# Approximate values from a learned model for known or invented materials (not simulated directly)

When RbDy2CuTe4 (space group Cmcm) (at 300 K) is calculated with ML-r²SCAN, the median relaxation time τ of the heat carriers is 16.3 ps.
We ran ML-r2SCAN with HSE06 band edges on the strontium vacancy in Sr3GeO (space group Pm-3m, cubic) (in the growth that favours it most) (remark: further charges may be stable) and found that its defect formation energy at the valence band maximum (q = -1) is 0.90 eV.
When SnIrPt2 (space group Pmma, orthorhombic) is calculated with ML-r²SCAN, the lowest free-carrier plasma energy is 2.92 eV.
When cadmium metaphosphate (space group C2/c, monoclinic) is calculated with ML-r²SCAN, the A_U is 2.13.